Q: What does ML-r2SCAN and HSE06 give for monoclinic Ac₄Y₂Ti₃Se₅O₁₀ in Cc, No. 9?
A: The electronic dielectric constant is 5.86.

Task: estimate the ML-r²SCAN result for MoP on InP(001).
Answer: γ_int 1.25 J m⁻²

Q: What does ML-r²SCAN give for monoclinic La₈Hf₈SnGe₃O₃₆ in C2/c, No. 15?
A: The me* is 1.14 m_0.

Task: estimate the ML-r²SCAN result for tetragonal Ca₃SiO₅ in I4/mcm, No. 140 (remark: without LO-TO splitting).
Answer: highest-frequency Γ mode without LO–TO splitting 976 cm-1